Estimated by a model fitted to DFT

| Formula | Theory | Remark | Work of separation [J/m^2] |
|---|---|---|---|
| bcc Na (110)/rhombohedral NaTmS2 (0001) stack | estimated r²SCAN+rVV10 | this method failed a lab check: work of separation | 0.64 |
| tetragonal MnGa (001)/tetragonal Cu2CdSnS4 (001) stack | estimated r²SCAN+rVV10 | this method failed a lab check: work of separation | 2.26 |
| bcc W (110)/hexagonal PbI2 (0001) stack | estimated r²SCAN+rVV10 | this method failed a lab check: work of separation | 0.54 |
| C49 ZrSi2 (021)/orthorhombic LaScO3 (001) stack | estimated r²SCAN+rVV10 | this method failed a lab check: work of separation | 1.35 |
| cubic Laves phase PrPt2 (100)/kesterite Cu2ZnSnS4 (100) stack | estimated r²SCAN+rVV10 | this method failed a lab check: work of separation | 2.48 |
| hexagonal Pt2B (10-10)/rhombohedral CaPtF6 (01-12) stack | estimated r²SCAN+rVV10 | this method failed a lab check: work of separation | 0.86 |
| hexagonal Zr (0001)/orthorhombic Cs2Se3 (010) stack | estimated r²SCAN+rVV10 | this method failed a lab check: work of separation | 1.99 |
| Cmc21 Si2N2O(100) on Pbcn BiVO4(010) | estimated r²SCAN+rVV10 | - | 2.77 |
| Pm-3m YZn(111) on R-3m Bi2Te3(0001) | estimated r²SCAN+rVV10 | this method failed a lab check: work of separation | 2.22 |
| P6/mmm TiB2(0001) on Pm-3m NbIr3(100) | estimated r²SCAN+rVV10 | - | 6.93 |
| orthorhombic SrSn (001)/orthorhombic Cs2P3 (001) stack | estimated r²SCAN+rVV10 | this method failed a lab check: work of separation | 0.22 |
| fcc Ac (111)/hexagonal PtSn (10-10) stack | estimated r²SCAN+rVV10 | - | 2.28 |
| hexagonal TiSe (10-10)/D022 NbGa3 (112) stack | estimated r²SCAN+rVV10 | - | 1.47 |
| Fm-3m YSe(100) on Cmcm Sr3Sn2O7(100) | estimated r²SCAN+rVV10 | this method failed a lab check: work of separation | 1.66 |
| WC-type ZrTe (10-11)/α-Cr2O3 (01-12) stack | estimated r²SCAN+rVV10 | this method failed a lab check: work of separation | 2.93 |
| CsCl-type NdHg (111)/tetragonal CoPt (001) stack | estimated r²SCAN+rVV10 | - | 3.55 |
| cubic BaMoO3 (100)/tetragonal Cu2S (101) stack | estimated r²SCAN+rVV10 | this method failed a lab check: work of separation | 1.21 |
| cubic YMg (110)/cubic CaTe (100) stack | estimated r²SCAN+rVV10 | this method failed a lab check: work of separation | 0.77 |
| Pm-3m NiAl(111) on Cmcm CaAg(001) | estimated r²SCAN+rVV10 | - | 2.42 |
| hexagonal Ru (10-10)/orthorhombic CsO (011) stack | estimated r²SCAN+rVV10 | this method failed a lab check: work of separation | 0.75 |
| fcc Au (111)/cubic YB12 (111) stack | estimated r²SCAN+rVV10 | - | 2.58 |
| ZrSiO4 (100)–AgMg (110) interface | estimated r²SCAN+rVV10 | this method failed a lab check: a work of adhesion's change between two substrates | 0.86 |
| I4/mmm In(110) on P3121 GaPO4(10-12) | estimated r²SCAN+rVV10 | this method failed a lab check: work of separation | 1.18 |
| Fm-3m ErAs(100) on Fm-3m NbC(100) | estimated r²SCAN+rVV10 | - | 1.19 |